# Neural-network predictions for real and hypothetical materials

- SrVO3/Ge(110): ML-r²SCAN with HSE06 band edges (remark: this method failed a lab check) electron barrier 0.45 eV
- SrV14Ru8N10 in P2/m, no. 10, (001)-oriented surface: ML-DFT-r2SCAN adsorption energy of H by r2SCAN -0.39 eV